Machine-learning estimates, not calculations

## Pd(111) on top of ε-TaN-structured TaN(11$\bar{2}$0)
estimated r2SCAN+rVV10 results
remark: this method has passed no lab check, and failed one on pairs that react
work of separation: 2.35 J/m²

## rhombohedral Ga$_{2}$O$_{3}$(01$\bar{1}$2) grown on α-SeO$_{2}$(100)
estimated r2SCAN+rVV10 results
work of separation: 0.53 J/m²

## hexagonal VB$_{2}$(10$\bar{1}$2) grown on face-centered cubic Pt(110)
estimated r2SCAN+rVV10 results
work of separation: 5 J/m²

## Ce(111) on Al-ended AlB2(0001) (aluminium diboride structure)
estimated r2SCAN+rVV10 results
remark: this method has passed no lab check, and failed one on pairs that react
work of separation: 2.4 J/m²

## ε-GaSe(0001) grown on orthorhombic BaPdS$_{2}$(010)
estimated r2SCAN+rVV10 results
work of separation: 0.35 J/m²

## CuZn(110) on TiB(101) (FeB structure)
estimated r2SCAN+rVV10 results
remark: this method has passed no lab check, and failed one on pairs that react
work of separation: 3.02 J/m²

## cubic GaN(110) grown on B3 AlSb(110)
estimated r2SCAN+rVV10 results
work of separation: 1.54 J/m²

## hexagonal Cd(0001) grown on cubic perovskite RbCaF$_{3}$(100)
estimated r2SCAN+rVV10 results
remark: this method failed a lab check: work of separation
work of separation: 0.32 J/m²

## Fd-3m Ti2C(100) on Pm-3m PrMg(100)
estimated r2SCAN+rVV10 results
work of separation: 2.06 J/m²

## cubic LaMg$_{2}$(111) grown on face-centered cubic Pd(100)
estimated r2SCAN+rVV10 results
work of separation: 4.1 J/m²

## Ca(111) on top of B-terminated VB$_{2}$(0001)
estimated r2SCAN+rVV10 results
remark: this method has passed no lab check, and failed one on pairs that react
work of separation: 3.28 J/m²

## cubic Mo$_{3}$Ge(100) grown on tetragonal CuBSe$_{2}$(110)
estimated r2SCAN+rVV10 results
remark: this method failed a lab check: work of separation
work of separation: 2.23 J/m²

## orthorhombic SrCaSn(100) grown on trigonal SrSb$_{2}$O$_{6}$(11$\bar{2}$0)
estimated r2SCAN+rVV10 results
work of separation: 1.98 J/m²

## β-TeO$_{3}$(01$\bar{1}$2) grown on orthorhombic KO(111)
estimated r2SCAN+rVV10 results
work of separation: 1.46 J/m²

## CuAu-type NbIr(101) grown on rhombohedral MgCN$_{2}$(11$\bar{2}$0)
estimated r2SCAN+rVV10 results
remark: this method failed a lab check: work of separation
work of separation: 1.28 J/m²

## tetragonal Ta$_{2}$Se(001) grown on cubic Rb$_{2}$TeCl$_{6}$(100)
estimated r2SCAN+rVV10 results
remark: this method failed a lab check: work of separation
work of separation: 0.19 J/m²

## hexagonal TaB$_{2}$(10$\bar{1}$1) grown on trigonal MgCl$_{2}$(0001)
estimated r2SCAN+rVV10 results
remark: this method failed a lab check: work of separation
work of separation: 0.28 J/m²

## cubic SrHg(110) grown on B1 HoAs(100)
estimated r2SCAN+rVV10 results
work of separation: 1.2 J/m²

## tetragonal NbAs(103) grown on orthorhombic Pd$_{7}$Se$_{4}$(010)
estimated r2SCAN+rVV10 results
work of separation: 1.96 J/m²

## cubic TaC(100) grown on rhombohedral SnSb$_{2}$Te$_{4}$(0001)
estimated r2SCAN+rVV10 results
remark: this method failed a lab check: work of separation
work of separation: 0.68 J/m²

## Fm-3m YH2(111) on I4/mmm Ca4P2O(001)
estimated r2SCAN+rVV10 results
remark: this method failed a lab check: work of separation
work of separation: 0.68 J/m²

## P63/mmc Zn(0001) on Fm-3m SnTe(100)
estimated r2SCAN+rVV10 results
remark: this method failed a lab check: work of separation
work of separation: 0.65 J/m²

## AgMg(110) on top of V$_{2}$O$_{5}$(001)
estimated r2SCAN+rVV10 results
remark: this method failed a lab check: a work of adhesion's change between two substrates
work of separation: 2.02 J/m²

## I41/a BaWO4(001) on R-3 CaSnO3(10-14)
estimated r2SCAN+rVV10 results
work of separation: 1.1 J/m²